Rough figures, taken from calculations and perturbed at random

approximate HSE06 predicts that the Sc_Hf substitutional defect adjacent to one Sr atom in place of a host Hf atom in HfO2 [Pca21] has a defect-pair binding energy for Sc_Hf(-1) + Sr_Hf(-2) → Sc_Hf–Sr_Hf(-3) of -0.37 eV. approximate HSE06 gives N on C's site next to interstitial N in 4H-SiC [P63mc] (remark: N_i can rearrange into a lower defect) a binding energy (positive if they attract) (N_C(+1) + N_i(-1) → N_C–N_i(0)) of 1.76 eV. approximate HSE06 predicts that As on the N site paired with C substituting for N in hexagonal GaN (remark: the host may rearrange around C_N(+3)) has a binding energy when E_F lies at the valence band's top of 1.47 eV. approximate HSE06 predicts that the 1NN complex of the C-on-N substitution with one Li atom in place of a host Al atom in wurtzite AlN [P63mc] (remark: C_N–Li_Al(+3) can rearrange into a lower defect; C_N–Li_Al can rearrange into a lower defect) has a binding energy of the complex formed via C_N(+1) + Li_Al(+1) + h⁺ → C_N–Li_Al(+3) of 5.62 eV.